Surrogate-model predictions

ML-estimated HSE06 hybrid DFT run on rhombohedral LaAlO3 (R-3c), B on La's site next to Zr on La's site finished: binding energy (> 0 is attractive) for B(La)²⁺ + Zr(La)⁺ ⇌ (B(La)–Zr(La))³⁺ = 0.3 eV